Machine-learning estimates for real and hypothetical materials (not simulated directly):

ML-HSE06 + spin-orbit coupling run on GaSb0.625As0.375/AlP heterojunction (substrate: Ge(110)) (remark: this method failed a lab check) finished: hole barrier from the first layer into the second = 1.78 eV
ML-HSE06 + spin-orbit coupling run on InSb0.0625As0.9375/In0.6875Ga0.3125As0.6875P0.3125 heterojunction (substrate: InAs(001)) (remark: this method failed a lab check) finished: hole barrier from the first layer into the second = 0.03 eV
ML-HSE06 + spin-orbit coupling run on AlAs/In0.5Al0.1875Ga0.3125P heterojunction (substrate: GaSb(110)) (remark: this method failed a lab check) finished: hole barrier from the first layer into the second = -0.03 eV
ML-HSE06 + spin-orbit coupling run on In0.375Al0.125Ga0.5As0.8125P0.1875/In0.25Al0.5625Ga0.1875As0.4375Sb0.5625 heterojunction (substrate: In0.205Ga0.795As(001)) (remark: this method failed a lab check) finished: hole barrier from the first layer into the second = -0.58 eV
ML-HSE06 + spin-orbit coupling run on GaSb0.75As0.25/Al0.875In0.125P heterojunction (substrate: In0.375Al0.625As(110)) (remark: this method failed a lab check) finished: hole barrier from the first layer into the second = 1.45 eV
ML-HSE06 + spin-orbit coupling run on Ge0.0625Si0.9375/Sn0.125Ge0.875 heterojunction (substrate: Si0.25Ge0.75(001)) (remark: this method failed a lab check) finished: hole barrier from the first layer into the second = -0.89 eV
ML-HSE06 + spin-orbit coupling run on Si0.65625Al0.34375/Si on Si(110) (remark: this method failed a lab check) finished: hole barrier from the first layer into the second = -0.02 eV
ML-HSE06 + spin-orbit coupling run on Ga0.6875In0.3125Sb/GaSb0.5As0.5 heterojunction (substrate: AlP0.3125Sb0.6875(110)) (remark: this method failed a lab check) finished: hole barrier from the first layer into the second = 0.56 eV
ML-HSE06 + spin-orbit coupling run on Al0.75In0.25N/In0.1875Al0.375Ga0.4375N heterojunction (substrate: AlN(0001)) (remark: this method failed a lab check) finished: hole barrier from the first layer into the second = -0.15 eV
ML-HSE06 + spin-orbit coupling run on In0.3125Ga0.6875As/Hg0.375Zn0.625S on GaSb(001) (remark: this method failed a lab check) finished: hole barrier from the first layer into the second = 0.77 eV
ML-HSE06 + spin-orbit coupling run on Al0.125Ga0.875As0.5625Sb0.4375/In0.0625Al0.9375As0.5625Sb0.4375 heterojunction (substrate: In0.28Al0.72As(001)) (remark: this method failed a lab check) finished: hole barrier from the first layer into the second = 0.34 eV
ML-HSE06 + spin-orbit coupling run on Ga0.5625In0.4375P/MgSe0.75S0.25 heterojunction (substrate: InP(001)) (remark: this method failed a lab check) finished: hole barrier from the first layer into the second = 1.57 eV